Properties predicted by machine learning for materials that may not exist.

ML-r2SCAN+rVV10 with HSE06 band edges run on Al2O3 (0001) (corundum type)/Ga (010) interface finished: φBn = 4.88 eV
ML-r2SCAN+rVV10 with HSE06 band edges run on β-NaFeO2-type LiGaO2 (010)/Pt (111) interface finished: φBn = 2.18 eV
ML-r2SCAN+rVV10 with HSE06 band edges run on Pd(111) on Al2O3(01−12) (corundum structure) finished: φBn = 4.69 eV
ML-r2SCAN+rVV10 with HSE06 band edges run on olivine-type BeAl2O4 (101)/CuAu (101) interface finished: φBn = 4.99 eV
ML-r2SCAN+rVV10 with HSE06 band edges run on matlockite-type BiOCl (001)/Ru (0001) interface finished: φBn = -0.06 eV
ML-r2SCAN+rVV10 with HSE06 band edges run on zircon-type HfSiO4 (100)/Cd (0001) interface finished: φBn = 2.04 eV
ML-r2SCAN+rVV10 with HSE06 band edges run on K(110) on ZnTiO3(0001) (ilmenite structure) finished: φBn = 0.74 eV
ML-r2SCAN+rVV10 with HSE06 band edges run on rock salt-type SrO (001)/Au (001) interface finished: φBn = 3.03 eV
ML-r2SCAN+rVV10 with HSE06 band edges run on bixbyite-type Sc2O3 (110)/Ca (111) interface finished: φBn = 1.06 eV
ML-r2SCAN+rVV10 with HSE06 band edges run on Mo(110) on LaPO4(001) (monazite structure) finished: φBn = 2.83 eV
ML-r2SCAN+rVV10 with HSE06 band edges run on orthorhombic perovskite-type LaScO3 (100)/Cu (111) interface finished: φBn = 2.44 eV
ML-r2SCAN+rVV10 with HSE06 band edges run on matlockite-type LaOBr (001)/TiN (001) interface finished: φBn = 0.48 eV
ML-r2SCAN+rVV10 with HSE06 band edges run on matlockite-type BiOCl (001)/Sb (0001) interface finished: φBn = 0.09 eV
ML-r2SCAN+rVV10 with HSE06 band edges run on HfO2 (100) (polar orthorhombic hafnia type)/CuAu (101) interface finished: φBn = 2.03 eV
ML-r2SCAN+rVV10 with HSE06 band edges run on rutile-type ZnF2 (100)/CuAu (101) interface finished: φBn = 1.44 eV
ML-r2SCAN+rVV10 with HSE06 band edges run on Mg-terminated cubic perovskite-type KMgF3 (001)/Cu3Au (111) interface finished: φBn = 4.85 eV
ML-r2SCAN+rVV10 with HSE06 band edges run on Pt(001) on Bi2O3(−101) (bismite structure) finished: φBn = 1.93 eV
ML-r2SCAN+rVV10 with HSE06 band edges run on B-type pentoxide-type Nb2O5 (110)/CuAu (101) interface finished: φBn = 1.39 eV
ML-r2SCAN+rVV10 with HSE06 band edges run on GeO2 (0001) (quartz type)/Au (001) interface finished: φBn = 0.61 eV
ML-r2SCAN+rVV10 with HSE06 band edges run on zircon-type YVO4 (110)/Pd (111) interface finished: φBn = 0.76 eV
ML-r2SCAN+rVV10 with HSE06 band edges run on Al(001) on Sn-ended SrSnO3(010) (orthorhombic perovskite structure) finished: φBn = 0.11 eV
ML-r2SCAN+rVV10 with HSE06 band edges run on rock salt-type CaO (001)/CuAu (101) interface finished: φBn = 3.16 eV
ML-r2SCAN+rVV10 with HSE06 band edges run on wolframite-type InTaO4 (−111)/AgMg (110) interface finished: φBn = 1.49 eV
ML-r2SCAN+rVV10 with HSE06 band edges run on Ga2O3 (11−20) (corundum type)/RuAl (110) interface finished: φBn = 0.64 eV